Machine-learning estimates, not calculations

monoclinic ZrO2 in P21/c, nearest-neighbor pair of Zn in place of one Zr atom and substitutional Cl on the O sublattice
functional: ML-estimated HSE06
E_B (neutral): 5.33 eV

bulk 2H-WS2, interstitial W atom and a single In atom replacing W side by side
functional: ML-HSE06
reaction energy gain for In_W(-2) + W_i(+1) → In_W–W_i(-1): 1.62 eV

ceria (CeO2) in Fm-3m, complex of the K_Ce substitutional defect and the Cl_i defect at nearest-neighbour separation
functional: surrogate HSE06
fixed-charge binding energy (q = -2): 1.17 eV

zinc-blende SiGe in F-43m, 1NN complex of substitutional O on the Ge site with the Cr_i defect, an ordered alloy
functional: ML-predicted HSE06
pair binding energy at total charge +1: 1.46 eV

silicon, Cl_i interstitial next to an extra, interstitial chromium atom
functional: estimated HSE06
neutral-state association energy: 1.07 eV

cubic BAs in F-43m, antimony on the boron site beside a N_As substitution
functional: surrogate HSE06
association energy for N_As(0) + Sb_B(+2) → N_As–Sb_B(+2): 0.77 eV

anatase TiO2 in I41/amd, Nb_Ti-Ni_i complex
functional: ML-HSE06
remark: shallow levels aren't counted
charge transition level (+2/+1) below the conduction band minimum: 0.51 eV

antiferrodistortive SrTiO3, nearest-neighbor pair of Sc at a Ti site and Ag replacing a Sr atom
functional: estimated HSE06
binding energy (positive if they attract) (between neutral defects): 0.28 eV

ZnS in F-43m, N_S bound to a nearest-neighbour S vacancy carrying total charge +1, zinc-blende
functional: surrogate r2SCAN
energy barrier for diffusion (excluding formation): 1.92 eV

α-quartz SiO2, Sb on the Si sublattice in the first coordination shell of the Cu interstitial
functional: ML-predicted HSE06
remark: shallow levels aren't counted
transition level above valence band (+3/+2): 0.54 eV

β-Ga2O3, +2 state of Ta atom at an interstitial site
functional: ML-r2SCAN
migration barrier: 1.17 eV

3C-SiC, aluminum atom occupying a silicon site next to an extra, interstitial beryllium atom
functional: estimated HSE06
binding energy evaluated at the conduction band's bottom: 1.26 eV

fluorite CaF2, complex of titanium on the calcium site and an extra, interstitial nickel atom
functional: estimated HSE06
remark: shallow levels aren't counted
thermodynamic charge transition level (+1/0) from the valence band: 6.38 eV

CdTe, S in interstitial configuration with charge -2, zinc-blende
functional: estimated r2SCAN
migration barrier: 1.04 eV

wurtzite ZnO, Ni on interstitial sites [+3]
functional: ML-predicted r2SCAN
migration barrier: 0.85 eV

bulk 2H-MoS2, interstitial Ca, q = +2
functional: ML-predicted r2SCAN
long-range migration barrier: 1.38 eV

bulk 2H-WSe2, Ge in interstitial configuration with charge +2
functional: estimated r2SCAN
diffusion barrier: 1.44 eV

polar orthorhombic HfO2, Lu on Hf's site next to Ni on Hf's site
functional: ML-estimated HSE06
remark: shallow levels aren't counted
ε(0/-1) referenced to the valence band edge: 1.08 eV

wurtzite AlN in P63mc, Be on Al's site next to La on Al's site
functional: ML-HSE06
remark: shallow levels aren't counted
0/-1 level relative to the VBM: 1.43 eV

hafnon (HfSiO4), Si on Hf's site next to interstitial Co
functional: surrogate HSE06
remark: shallow levels aren't counted
(+1/0) level measured from the valence band maximum: 4.43 eV

MgO in Fm-3m, antimony replacing a magnesium atom paired with a copper atom at an interstitial site
functional: ML-HSE06
binding energy (positive if they attract) (between neutral defects): 1.69 eV

diamond-cubic Ge in Fd-3m, La_Ge-N_Ge complex
functional: ML-HSE06
binding energy (positive if they attract) (Fermi level at the conduction band's bottom): 1.35 eV

β-Si3N4 in P63/m, interstitial O adjacent to Al occupying one Si site
functional: ML-HSE06
fixed-charge binding energy for Al_Si(0) + O_i(+1) → Al_Si–O_i(+1): 0.81 eV

TiSi2, Au_Si bound to a nearest-neighbour Si vacancy, C54
functional: ML-estimated r2SCAN
migration enthalpy: 1.21 eV

diamond, B-on-C substitution directly beside the Mn_i defect
functional: ML-predicted HSE06
remark: shallow levels aren't counted
CBM-referenced depth of ε(+1/0): 2.16 eV

bixbyite Y2O3, complex of niobium replacing an yttrium atom and oxygen at an yttrium site
functional: surrogate HSE06
binding energy (positive if they attract) (Nb_Y(+2) + O_Y(-1) → Nb_Y–O_Y(+1)): 1.43 eV

corundum (Al2O3), complex of Fe substituting for Al and Hf substituting for Al at nearest-neighbour separation
functional: estimated HSE06
binding energy of the pair in charge state -1: 1.17 eV

ZnSe in F-43m, 0 state of interstitially diffusing S, zinc-blende
functional: estimated r2SCAN
migration energy: 0.66 eV

rutile GeO2, substitutional arsenic on the oxygen sublattice paired with iodine in place of one oxygen atom
functional: ML-estimated HSE06
remark: shallow levels aren't counted
(+4/+2) level measured from the valence band maximum: 0.88 eV

GaSb in F-43m, N_i, q = +1, zinc-blende
functional: ML-estimated HSE06
migration energy: 1.01 eV

Hf0.5Zr0.5O2 in hafnia's polar orthorhombic form, with Hf and Zr in alternate (001) planes, nearest-neighbor pair of substitutional phosphorus on the oxygen sublattice and substitutional lanthanum on the zirconium sublattice
functional: ML-estimated HSE06
binding energy with pair and constituents neutral: 2.64 eV

wurtzite BeO in P63mc, Ba on Be's site next to Cd on Be's site
functional: surrogate HSE06
binding energy (positive if they attract) (Ba_Be(+1) + Cd_Be(0) → Ba_Be–Cd_Be(+1)): 0.46 eV